Properties predicted by machine learning for known or invented materials:

* O6PtWZn(0001) surface (P312, trigonal): ML-DFT-r2SCAN ionization potential (IP) 7.17 eV
* Ag2BaSiTe4(010) surface (I222, orthorhombic): ML-DFT-r2SCAN ionization potential (IP) 4.95 eV
* Ba3Sn2O5S2 (Cmc21), (100) surface: ML-DFT-r2SCAN ionization potential (IP) 4.87 eV
* CdCu2Se4Si(10-1) surface (C2/m, monoclinic): ML-r2SCAN+rVV10 ionization potential (IP) 5.07 eV
* AgLaOTe(111) surface (P4/nmm, tetragonal): ML-DFT-r2SCAN ionization potential (IP) 4.06 eV
* Sr2NpN3 (Cmc21), (100) surface: ML-DFT-r2SCAN ionization potential (IP) 1.96 eV
* CdZnSbI (Pmma), (001) surface: ML-r2SCAN+rVV10 ionization potential (IP) 5.27 eV
* Sm6Ag9Sb5O26 (P21/c), (011) surface: ML-DFT-r2SCAN (remark: 4f levels left out) ionization potential (IP) 5.26 eV
* AgHf2O12Ta3(10-14) surface (R-3c, rhombohedral): ML-DFT-r2SCAN ionization potential (IP) 6.44 eV
* Zr2HfGeO8 (I-42m), (100) surface: ML-DFT-r2SCAN ionization potential (IP) 7.43 eV
* AtKO6Sr2(10-11) surface (R-3, rhombohedral): ML-DFT-r2SCAN ionization potential (IP) 4.31 eV
* AsAuSSi(11-20) surface (R3m, rhombohedral): ML-r2SCAN+rVV10 ionization potential (IP) 5.48 eV
* O7Ra2V2(001) surface (Cmcm, orthorhombic): ML-DFT-r2SCAN ionization potential (IP) 6.05 eV
* LaO6Sc3(011) surface (P212121, orthorhombic): ML-DFT-r2SCAN ionization potential (IP) 5.55 eV
* CaLiN2Sc(01-14) surface (P3m1, trigonal): ML-DFT-r2SCAN ionization potential (IP) 3.00 eV
* Mg2Na2O3(10-2) surface (P21/c, monoclinic): ML-DFT-r2SCAN ionization potential (IP) 3.70 eV
* CsVO2F2 (Pnma), (111) surface: ML-r2SCAN+rVV10 ionization potential (IP) 6.88 eV
* CaNbO6V(100) surface (C2/m, monoclinic): ML-DFT-r2SCAN ionization potential (IP) 7.03 eV
* LiO2Ta(0001) surface (P63/mmc, hexagonal): ML-DFT-r2SCAN ionization potential (IP) 1.49 eV
* O2Sr(110) surface (Pa-3, cubic): ML-r2SCAN+rVV10 ionization potential (IP) 3.40 eV
* Li6O6W(01-12) surface (R-3, rhombohedral): ML-DFT-r2SCAN ionization potential (IP) 5.15 eV
* Cs3Ga4NaO6Te2(041) surface (Cmc21, orthorhombic): ML-r2SCAN+rVV10 ionization potential (IP) 3.79 eV
* AuO(OH) (Pmn21), (010) surface: ML-DFT-r2SCAN ionization potential (IP) 5.70 eV
* 12R-Ba4O12Ru3Zr(10-11) surface: ML-DFT-r2SCAN ionization potential (IP) 2.83 eV